Surrogate-model predictions

{"formula": "diamond cubic silicon", "sg": "Fd3̄m", "case": "Fe-Zn pair (Feᵢ–Zn(Si))", "xc": "surrogate HSE06", "remark": "shallow levels aren't counted", "transition level above valence band (0/-1) [eV]": 0.63}